Predictions of a model fitted to DFT for materials that may not exist (not simulated directly).

With ML-r2SCAN with HSE06's shift, we obtain for a-TiTaAlOx (Ti:Ta:Al = 38:32:30) (remark: a learned potential made the glass; this method failed a lab check) an estimated Tauc band gap of 4.3 eV.

With ML-r2SCAN with HSE06's shift, we obtain for a-HfBPOx (Hf:B:P = 58:30:12) (remark: a learned potential made the glass; this method failed a lab check) an estimated Tauc band gap of 5.9 eV.

Calculations on amorphous Y71Hf29 oxynitride with 20% N with ML-r2SCAN with HSE06's shift (remark: a learned potential made the glass; this method failed a lab check) yield an estimated Tauc band gap of 3.8 eV.

Calculations on a-Hf-Al-Ta-Ti-O-N (cation ratio Hf:Al:Ta:Ti = 33:23:24:20, N/(N+O) = 0.39) with ML-r2SCAN with HSE06's shift (remark: a learned potential made the glass; this method failed a lab check) yield an estimated Tauc band gap of 3.3 eV.

Calculations on amorphous Si70Ti18Ca8B4 oxide with ML-r2SCAN with HSE06's shift (remark: a learned potential made the glass; this method failed a lab check) yield an estimated Tauc band gap of 4.8 eV.

Calculations on a-Al-Si-Y-B-O-N (cation ratio Al:Si:Y:B = 58:27:8:7, N/(N+O) = 0.5) with ML-r2SCAN with HSE06's shift (remark: a learned potential made the glass; this method failed a lab check) yield an estimated Tauc band gap of 4.7 eV.

With ML-r2SCAN with HSE06's shift, we obtain for amorphous Ta56Zr30Cu14 oxide (remark: a learned potential made the glass; this method failed a lab check) an estimated Tauc band gap of 4.5 eV.

With ML-r2SCAN with HSE06's shift, we obtain for a-As–Te (53 at.% As and 47 at.% Te) (remark: a learned potential made the glass; this method failed a lab check) an estimated Tauc band gap of 0.7 eV.

With ML-r2SCAN with HSE06's shift, we obtain for a-Ge–As–Sb–Se (31 at.% Ge, 31 at.% As, 29 at.% Sb and 9 at.% Se) (remark: a learned potential made the glass; this method failed a lab check) an estimated Tauc band gap of 0.3 eV.

Calculations on a-Ge–Se–S (15 at.% Ge, 80 at.% Se and 5 at.% S) with ML-r2SCAN with HSE06's shift (remark: a learned potential made the glass; this method failed a lab check) yield an estimated Tauc band gap of 1.7 eV.

Calculations on a-BiGeBOx (Bi:Ge:B = 47:41:12) with ML-r2SCAN with HSE06's shift (remark: a learned potential made the glass; this method failed a lab check) yield an estimated Tauc band gap of 4.0 eV.

Calculations on amorphous B65Zr35 oxynitride with 25% N with ML-r2SCAN with HSE06's shift (remark: a learned potential made the glass; this method failed a lab check) yield an estimated Tauc band gap of 4.1 eV.